## Ba10La2Y3Ge5N5 [Cmcm, No. 63]
ML-r2SCAN results
root-mean-square Fermi velocity: 2.4 ×10⁵ m/s

## Sc3Y [Pmm2]
ML-r2SCAN results
root-mean-square Fermi velocity: 3.1 ×10⁵ m/s

## Y-Mn-Pd-Ga compound Y2MnPdGa4 [Amm2, No. 38]
ML-r2SCAN results
root-mean-square Fermi velocity: 3.8 ×10⁵ m/s

## uranium scandium nickel nitride U2ScNi6N3 [P6/mmm, No. 191]
ML-r2SCAN results
root-mean-square Fermi velocity: 1.7 ×10⁵ m/s

## Ti5VCo6 [Immm]
ML-r2SCAN results
root-mean-square Fermi velocity: 3.3 ×10⁵ m/s

## Al-Zr-In compound Al3Zr8In [P3m1, No. 156]
ML-r2SCAN results
root-mean-square Fermi velocity: 2.2 ×10⁵ m/s

## Ba-Mg compound Ba2Mg [P4/mmm, No. 123]
ML-r2SCAN results
root-mean-square Fermi velocity: 3.8 ×10⁵ m/s

## Ba3Bi2Au2 [Pca21]
ML-r2SCAN results
root-mean-square Fermi velocity: 3.2 ×10⁵ m/s

## niobium manganese antimonide NbMnSb [Pnma, No. 62]
ML-r2SCAN results
root-mean-square Fermi velocity: 2.7 ×10⁵ m/s

## Ti6Co9Ni5Sn4Rh2 [P-3m1, No. 164]
ML-r2SCAN results
root-mean-square Fermi velocity: 2.8 ×10⁵ m/s

## Ba-Ca-Ni compound BaCa4Ni [C2/c, No. 15]
ML-r2SCAN results
root-mean-square Fermi velocity: 2.7 ×10⁵ m/s

## lutetium rhenium antimonide Lu6ReSb2 [P2_1/m, No. 11]
ML-r²SCAN+rVV10 results
root-mean-square Fermi velocity: 2.4 ×10⁵ m/s

## Fe2Co4Ir12Rh5 [Pm]
ML-r2SCAN results
root-mean-square Fermi velocity: 2.4 ×10⁵ m/s

## Ti3SiB4 [P63/mmc]
ML-r2SCAN results
root-mean-square Fermi velocity: 4.8 ×10⁵ m/s

## La-Mg-Sc-Cu compound La2Mg15ScCu2 [Fm-3m, No. 225]
ML-r2SCAN results
root-mean-square Fermi velocity: 3.2 ×10⁵ m/s

## barium copper zinc germanide BaCuZnGe2 [I-4m2, No. 119]
ML-r2SCAN results
root-mean-square Fermi velocity: 7.7 ×10⁵ m/s

## barium scandium arsenide BaScAs [P4/nmm, No. 129]
ML-r²SCAN+rVV10 results
root-mean-square Fermi velocity: 2.6 ×10⁵ m/s

## Sc-Ni-Pt compound Sc2Ni3Pt2 [Cmmm, No. 65]
ML-r2SCAN results
root-mean-square Fermi velocity: 3.6 ×10⁵ m/s

## Zr2Fe3NiPd2Rh4 [P4/mmm, No. 123]
ML-r2SCAN results
root-mean-square Fermi velocity: 3.8 ×10⁵ m/s

## Hf-Mg-Al compound HfMgAl [P2_1/m, No. 11]
ML-r2SCAN results
root-mean-square Fermi velocity: 4.5 ×10⁵ m/s

## CaPd2Ge [Pnma]
ML-r2SCAN results
root-mean-square Fermi velocity: 4.8 ×10⁵ m/s

## lanthanum palladium bismuth antimonide La2Pd4BiSb3 [P-4m2, No. 115]
ML-r2SCAN results
root-mean-square Fermi velocity: 5.6 ×10⁵ m/s

## N4InBi12 [R3m, No. 160]
ML-r²SCAN+rVV10 results
root-mean-square Fermi velocity: 4.5 ×10⁵ m/s

## Ba2Rh3Be9 [P4/mmm]
ML-r2SCAN results
root-mean-square Fermi velocity: 4.6 ×10⁵ m/s